Crystal; Symmetry; Method; Remark; ω_max(Γ) [cm⁻¹]
tetragonal TiSnO₄; I4̄m2; ML-r2SCANh; without LO-TO splitting; 769
tetragonal Gd₂As₂SO₇; I4₁/a; ML-r2SCAN meta-GGA; without LO-TO splitting; 866